Formula; Theory; Remark; n-SBH [eV]
P63/mmc Ti2AlC(0001) on Pmn21 Cu2MgSiSe4(110); ML-r2SCAN+rVV10 with HSE06 band edges; this method failed a lab check; 0.81
P6422 TaSi2(10-10) on Ama2 Sr2GeSe4(100); ML-r2SCAN+rVV10 with HSE06 band edges; this method failed a lab check; 0.64
RuO2(100) [P4_2/mnm]/CuAlO2(10-10) [P6_3/mmc] interface; ML-r2SCAN+rVV10 with HSE06 band edges; this method failed a lab check; 2.52
Pd(110) [Fm-3m]/Ca4Bi2O(001) [I4/mmm] interface; ML-r2SCAN+rVV10 with HSE06 band edges; this method failed a lab check; 0.85
Sn(110) [I4_1/amd]/MgS(100) [Fm-3m] interface; ML-r2SCAN+rVV10 with HSE06 band edges; this method failed a lab check; 2.19
LaRu2(110) [Fd-3m]/Ba2HfS4(001) [I4/mmm] interface; ML-r2SCAN+rVV10 with HSE06 band edges; this method failed a lab check; -0.73
Fd-3m TiW(100) [bcc (100)] on F-43m CdSe(110); ML-r2SCAN+rVV10 with HSE06 band edges; this method failed a lab check; -0.23
Zr(10-11) [P6_3/mmc]/YCuO2(10-10) [P6_3/mmc] interface; ML-r2SCAN+rVV10 with HSE06 band edges; this method failed a lab check; 1.44
Be(0001) [P6_3/mmc]/Xe(111) [Fm-3m] interface; ML-r2SCAN+rVV10 with HSE06 band edges; this method failed a lab check; 4.13
Fd-3m LaRh2(110) on I-42d AgAlS2(101); ML-r2SCAN+rVV10 with HSE06 band edges; this method failed a lab check; 1.28
Ru7B3(0001) [P6_3mc]/Mg2NF(100) [I4_1/amd] interface; ML-r2SCAN+rVV10 with HSE06 band edges; this method failed a lab check; 1.61
I4/mmm VNi3(101) on I41/amd GdVO4(100); ML-r2SCAN+rVV10 with HSE06 band edges; "this method failed a lab check; 4f levels left out"; 0.47